LaInO$_{3}$/AgNbO$_{3}$ heterostructure, strained to SrZrO$_{3}$ (001); an ML model of a dielectric-dependent hybrid + SOC (remark: this method failed a lab check); valence band offset of LaInO$_{3}$ with respect to AgNbO$_{3}$ -0.70 eV
SrHf0.5Sn0.5O3/PbZrO3 on PbSnO3(001); an ML model of a dielectric-dependent hybrid + SOC (remark: this method failed a lab check); valence band offset of SrHf$_{0.5}$Sn$_{0.5}$O$_{3}$ with respect to PbZrO$_{3}$ -1.48 eV